Estimates, from a fitted model

ML-estimated energy gap [electronvolts]:
ErBiW1.94Ta0.06O9 is 3.29
B2 Co1 O6 Ti1 is 2.55
Cl6 Fe1 Na1 Rb2 is 2.20
In0.06Ga0.94N is 3.03
Ag1 Ca1 In1 Te3 is 1.21
S4 Y2 Zn1 is 2.78
Ba1 F1 S1 Sr1 is 2.56
Co1 S4 Si1 Tl1 is 1.91
Cu1 S2 Zn1 is 1.50
Ho1 Nd1 Se3 is 1.57
CsNa2P is 1.03
Sm(KS)3 is 3.07
Cs4BiAs2.4Sb0.6Se7 is 1.21
La4NO3Cl3 is 4.38
AlAs0.5P0.5 is 2.17
BN0.98Al0.02 is 5.94